Rough figures, taken from calculations and perturbed at random.

If you need the E_c(Zn₀.₃₇₅Mg₀.₆₂₅S₀.₄₃₇₅Se₀.₅₆₂₅) - E_c(Al₀.₃₇₅Ga₀.₆₂₅P₀.₅Sb₀.₅) for the junction between Al₀.₃₇₅Ga₀.₆₂₅P₀.₅Sb₀.₅ and Zn₀.₃₇₅Mg₀.₆₂₅S₀.₄₃₇₅Se₀.₅₆₂₅ on a (110) GaAs substrate (remark: this method failed a lab check: barrier for electrons), approximate HSE06+SOC gives about 0.16 eV.
For the free energy of solute segregation to grain boundaries of P in Pd at 400 K, approximate r2SCAN yields about -1.3 eV.
For the partitioning energy (bulk In₀.₅Al₀.₅As minus bulk In₀.₅Ga₀.₅As) of the In₀.₅Al₀.₅As/In₀.₅Ga₀.₅As(001) heterojunction with an interfacial P_As defect (1.44×10¹⁴ cm⁻²), approximate HSE06 yields about -0.1 eV.
The approximate r²SCAN+rVV10 with HSE06 band edges data give the barrier height Φ_Bn for Cr (110) on polar orthorhombic hafnia-structured ZrO₂ (100) as 1.58 eV.
The approximate r2SCAN result for the upper bound on the migration barrier in the (0 0 1) plane of migration of the cobalt interstitial in β-Ga₂O₃ (C2/m, 1+ charge state, unpaired electrons: 2) is about 0.8 eV.
According to approximate r2SCAN, the barrier to long-range migration in three dimensions for migration of the helium interstitial in fcc Rh (Fm3̄m) equals about 0.0 eV.
Question: For the B-on-Al or B-on-Ga substitutional defect at the interface of AlAs on (001) GaAs (1.56×10¹⁴ cm⁻²), what is the energy of segregation to the interface from within GaAs in approximate HSE06? Answer: about 0.04 eV.
For the metastable (-/2-) charge transition level above the VBM of Si on Hf's site next to Si on Hf's site in HfSiO4 (I41/amd), approximate r2SCAN yields 3.83 eV.
If approximate r²SCAN+rVV10 is used for Co (0001) on rutile-structured TiO₂ (100) (remark: this method failed a lab check: a work of adhesion's change between two substrates), the resulting work of separation is 1.78 J m⁻².
The approximate r2SCAN result for the interfacial segregation energy (Ge bulk reference) of Pb in place of Ge or Si at the interface of Ge on Si(111) (1.95×10¹⁴ per cm²) is -0.07 eV.
System: N migration by the interstitial mechanism in TiO2 (I41/amd, anatase, charge -1); functional: approximate r2SCAN; migration barrier ΔE_m in all three dimensions (upper limit): about 2.7 eV.
If you need the migration barrier along [0 0 1] for migration of the gold interstitial in zircon-type HfSiO₄ (I4₁/amd, 1- charge state), approximate HSE06 gives about 0.55 eV.
For As replacing Si at site 5, coordinated by 8 Ti and 1 Ge, in the amorphous layer of an a-Ti₀.₆₂(Si,Ge)0.38/Si₀.₅Ge₀.₅ contact (sample 1), the impurity segregation energy from the bulk expected from approximate HSE06+SOC is -1.4 eV.
Modelling the selenium–oxygen complex (Se_P–O_P) in cubic InP (F4̄3m) with approximate r2SCAN, one finds that the relative energy of the most stable configuration found at 5.91 Å separation (q = +2, closest pair set to zero) is about -0.20 eV.
The approximate HSE06+SOC E_c(InP) - E_c(In₀.₄₃₇₅Al₀.₅₆₂₅As₀.₈₁₂₅P₀.₁₈₇₅) for the junction between In₀.₄₃₇₅Al₀.₅₆₂₅As₀.₈₁₂₅P₀.₁₈₇₅ and InP on a (001) InP substrate is -0.4 eV.
